Properties predicted by machine learning for possibly hypothetical materials (not first-principles results):

Calculations on tetragonal LiNaSe [P4/nmm] with ML-r²SCAN yield a dimensionless Fröhlich hole–phonon coupling constant of 3.4. With ML-r²SCAN, we obtain for orthorhombic SrBe<sub>2</sub>Sm<sub>2</sub>O<sub>6</sub> [Fddd] a dimensionless Fröhlich hole–phonon coupling constant of 4.2. With ML-r²SCAN, we obtain for orthorhombic Mg<sub>7</sub>CaO<sub>8</sub> [Fmmm] a dimensionless Fröhlich hole–phonon coupling constant of 4.8. With ML-r²SCAN, we obtain for monoclinic CaS<sub>4</sub>O<sub>13</sub> [C2/c] a dimensionless Fröhlich hole–phonon coupling constant of 16.1. Calculations on Hf2O(AsO4)2 [Cmce] with ML-r²SCAN yield a dimensionless Fröhlich hole–phonon coupling constant of 6.5. With ML-r²SCAN+rVV10 and r²SCAN, we obtain for In3SiF7 [P1] a dimensionless Fröhlich hole–phonon coupling constant of 6.5. Calculations on triclinic WMg<sub>2</sub>AgO<sub>6</sub> [P1] with ML-r²SCAN yield a dimensionless Fröhlich hole–phonon coupling constant of 2.71. Calculations on Sn2GeN4 [Fd-3m] with ML-r²SCAN yield a dimensionless Fröhlich hole–phonon coupling constant of 1.16.